Approximate values: calculated results with some random noise added.

In the approximate r2SCAN description of interstitial gold (Au_i) diffusion in garnet YAG (Ia-3d, q = +1), the E_mig for 3D diffusion is 0.80 eV.
For interstitial bromine (Br_i) diffusion in diamond-cubic carbon (Fd-3m, q = -1) (remark: r2SCAN's barrier changed by +0.36 eV from the smaller supercell to the larger, so it may not be converged in the cell's size), approximate r2SCAN gives the E_mig for 3D diffusion as 5.83 eV.
We report the approximate r2SCAN Em in the (0 0 1) plane for interstitial gallium (Ga_i) diffusion in zinc oxide (ZnO) (q = +3) (remark: In r2SCAN a form with the displaced host atom further from the guest, or the host further rearranged, lies up to 0.3 eV below the lowest compact form) as 0.97 eV.
Question: For interstitial iron (Fe_i) diffusion in β-silicon nitride (P63/m, q = +1, unpaired electrons: 3), what is the migration energy barrier along the [0 0 1] direction in approximate r2SCAN? Answer: 0.48 eV.
With approximate r2SCAN, the migration energy barrier along the [0 1 0] direction for Ni migration by the interstitial mechanism in Ga2O3 (C2/m, β-phase, charge +1, unpaired electrons: 1) is 0.33 eV.
The approximate r2SCAN data give the E_mig for 3D diffusion for interstitial hafnium (Hf_i) diffusion in garnet YAG (Ia-3d, q = +4) (remark: r2SCAN's barrier changed by -0.31 eV from the smaller supercell to the larger, so it may not be converged in the cell's size; In r2SCAN a form with the displaced host atom further from the guest, or the host further rearranged, lies up to 0.2 eV below the lowest compact form) as 1.89 eV.
Method: approximate HSE06; property: E_mig for 3D diffusion; structure: diffusion of phosphorus-site nitrogen via phosphorus vacancies in indium phosphide (InP) (q = -1); value: 2.1 eV.
At the approximate r2SCAN level, the E_mig for 3D diffusion for Ge migration by the interstitial mechanism in Y2O3 (Ia-3, bixbyite, charge 0) is about 0.79 eV.
The migration energy barrier along the [0 1 0] direction for Sb migration by the interstitial mechanism in InGaZnO4 (P2/m, ordered crystalline, charge +5) (remark: In r2SCAN a form with the displaced host atom further from the guest, or the host further rearranged, lies up to 0.8 eV below the lowest compact form; The lowest form's or the saddle's largest moves, in the smaller cell and then in HSE06, add up to over 0.8 Å, so HSE06's value is less sure), according to approximate HSE06, is 1.9 eV.
The predicted E_mig for 3D diffusion for interstitial tantalum (Ta_i) diffusion in zinc blende ZnS (F-43m, q = +4, unpaired electrons: 1) (remark: In r2SCAN a form with the displaced host atom further from the guest, or the host further rearranged, lies up to 0.2 eV below the lowest compact form), using approximate r2SCAN, is about 0.58 eV.
For the E_mig for 3D diffusion for Be migration by the vacancy mechanism in In2O3 (Ia-3, bixbyite, on In's site, paired with a vacancy of In, charge -4) (remark: The guest and the vacancy have formal charges of one sign, so they may repel, and be kept together only by the definition), the approximate r2SCAN value is 2.0 eV.
If approximate HSE06 is used for interstitial titanium (Ti_i) diffusion in bixbyite scandium oxide (Ia-3, q = +2, unpaired electrons: 2), the resulting E_mig for 3D diffusion is about 1.8 eV.
